Estimated by a model fitted to DFT

formula; functional; remark; result
Fd-3m HfMo2(111) on P63/mmc Ho(0001); ML-estimated r2SCAN+rVV10; -; ideal work of separation (W_sep) 3.8 J/m^2
Pm-3m YPd3(111) on P63/mmc K3As(10-10); ML-estimated r2SCAN+rVV10; this method failed a lab check: work of separation; ideal work of separation (W_sep) 1.1 J/m^2
orthorhombic Ti₃B₄(001) deposited on orthorhombic NaAlF₄(010); ML-estimated r2SCAN+rVV10; this method failed a lab check: work of separation; ideal work of separation (W_sep) 0.4 J/m^2
tetragonal Ag₂BaGeS₄(001) deposited on tetragonal RuIn₃(001); ML-estimated r2SCAN+rVV10; -; ideal work of separation (W_sep) 1 J/m^2
cubic LaPd₃(100) deposited on fcc Au(100); ML-estimated r2SCAN+rVV10; -; ideal work of separation (W_sep) 3.4 J/m^2
TaN(101̄1) (P6̄2m) deposited on orthorhombic YGe(010); ML-estimated r2SCAN+rVV10; -; ideal work of separation (W_sep) 2.5 J/m^2
tetragonal Sn(110) deposited on rhombohedral CuAlO₂(112̄0); ML-estimated r2SCAN+rVV10; this method failed a lab check: work of separation; ideal work of separation (W_sep) 0.9 J/m^2
In(101)/Ti-terminated Mn5Si3-type Ti₅Si₃(101̄1) interface; ML-estimated r2SCAN+rVV10; this method has passed no lab check, and failed one on pairs that react; separation work 2.4 J/m^2
L12 ScRh₃(111) deposited on tetragonal Zr₂Ni(110); ML-estimated r2SCAN+rVV10; -; ideal work of separation (W_sep) 4.8 J/m^2
Fdd2 PtF4(100) on P-3m1 MgI2(0001); ML-estimated r2SCAN+rVV10; -; ideal work of separation (W_sep) 0.3 J/m^2
rhombohedral Pt₂Te₃(0001) deposited on β-W(111); ML-estimated r2SCAN+rVV10; -; ideal work of separation (W_sep) 2.8 J/m^2
fcc Ni(100) deposited on orthorhombic Ca₂Sn(100); ML-estimated r2SCAN+rVV10; this method failed a lab check: work of separation; ideal work of separation (W_sep) 2 J/m^2
Fm-3m Cu(110) on P213 PtAl(110); ML-estimated r2SCAN+rVV10; -; ideal work of separation (W_sep) 3.5 J/m^2
P-6m2 MoC(10-11) on R-3m RbLaO2(10-14); ML-estimated r2SCAN+rVV10; this method failed a lab check: work of separation; ideal work of separation (W_sep) 0.9 J/m^2
Cmcm NiB(010) on Fd-3m HfMo2(110); ML-estimated r2SCAN+rVV10; -; ideal work of separation (W_sep) 4.3 J/m^2
rhombohedral Ba₂NF(101̄4) deposited on cubic Cu₃TaSe₄(100); ML-estimated r2SCAN+rVV10; -; ideal work of separation (W_sep) 1.3 J/m^2